Predictions of a model fitted to DFT for real and hypothetical materials:

ML-r2SCAN gives Zn2Al6O5(BO3)4 (Cm) an ω_LO,max at Γ of 1495 1/cm.

ML-r2SCAN predicts that AgCuF₃ (P1̄) has an ω_LO,max at Γ of 531 1/cm.

ML-r2SCAN gives Mg₂CdGe₂Se₅S₂ (P2₁/c) an ω_LO,max at Γ of 397 1/cm.

ML-r2SCAN gives In₃LuN₄ (Cm) an ω_LO,max at Γ of 630 1/cm.

ML-r2SCAN gives BaCu2(TaO4)2 (P21/c) an ω_LO,max at Γ of 830 1/cm.

ML-r2SCAN predicts that HfZr3Ti2N8 (P63/mmc) has an ω_LO,max at Γ of 780 1/cm.

ML-r2SCAN gives RaNa₂LiMgH₇ (P1̄) an ω_LO,max at Γ of 1267 1/cm.

ML-r2SCAN predicts that LiLaYP4N9 (P212121) has an ω_LO,max at Γ of 1235 1/cm.

ML-r2SCAN predicts that RbRa₃CaRhF₁₂ (P1̄) has an ω_LO,max at Γ of 540 1/cm.

ML-r²SCAN+U predicts that LiCoGaF₆ (P312) has an ω_LO,max at Γ of 585 1/cm.

ML-r²SCAN+rVV10 predicts that C₄H₁₀CuCl₄In₆P₂ (C2/c) has an ω_LO,max at Γ of 3069 1/cm.

ML-r2SCAN gives ZnGeAsP (I2₁2₁2₁) an ω_LO,max at Γ of 372 1/cm.